Surrogate-model predictions

compound	symmetry	case	theory	remark	transition level above valence band (+1/0) [eV]
zinc-blende InP	F-43m	P_In substitutional defect and the Na-on-In substitution side by side	ML-predicted HSE06	shallow levels aren't counted	0.05